Output of a DFT surrogate for possibly hypothetical materials:

ML-r²SCAN+rVV10 run on NbAu₂(112̄0) with a Tl(101̄0) overlayer, fit 3 (remark: this method failed a lab check) finished: ideal work of separation (W_sep) = 1.9 J m-2
ML-r²SCAN+rVV10 run on rhombohedral Ga₂O₃(011̄2) with a SiTe₂(0001) overlayer (remark: this method failed a lab check) finished: ideal work of separation (W_sep) = 0.4 J m-2
ML-r²SCAN+rVV10 run on TiO₂(110) [P4₂/mnm] with a LiO(0001) overlayer (remark: this method failed a lab check) finished: ideal work of separation (W_sep) = 0.7 J m-2
ML-r²SCAN+rVV10 run on Li₂ZrF₆(101̄0) with a SrF₂(110) overlayer (remark: this method failed a lab check) finished: ideal work of separation (W_sep) = 0.7 J m-2
ML-r²SCAN+rVV10 run on P-3m1 BaMg2As2(0001) on F-43m GaSb(111)B, fit 2 (remark: this method failed a lab check) finished: ideal work of separation (W_sep) = 1.1 J m-2
ML-r²SCAN+rVV10 run on P63/mmc Ta2AlC(0001) on P63/mmc MnAs(10-11) (remark: this method failed a lab check) finished: ideal work of separation (W_sep) = 3.4 J m-2
ML-r²SCAN+rVV10 run on ZnO(112̄0) with a CdCl₂(0001) overlayer (remark: this method failed a lab check) finished: ideal work of separation (W_sep) = 0.3 J m-2
ML-r²SCAN+rVV10 run on Cu₃TaS₄(110) with an YGa₂(0001) overlayer (remark: this method failed a lab check) finished: ideal work of separation (W_sep) = 2.2 J m-2
ML-r²SCAN+rVV10 run on SnF₃(100) with a CsBr(110) overlayer (remark: this method failed a lab check) finished: ideal work of separation (W_sep) = 0.4 J m-2
ML-r²SCAN+rVV10 run on ScNbO₄(110) with a KH(110) overlayer (remark: this method failed a lab check) finished: ideal work of separation (W_sep) = 1.0 J m-2
ML-r²SCAN+rVV10 run on GeF₂(011) with an Ag(100) overlayer, fit 2 (remark: this method failed a lab check) finished: ideal work of separation (W_sep) = 0.5 J m-2
ML-r²SCAN+rVV10 run on Cu(100) with a NbB₂(101̄1) overlayer, fit 2 (remark: this method failed a lab check) finished: ideal work of separation (W_sep) = 3.1 J m-2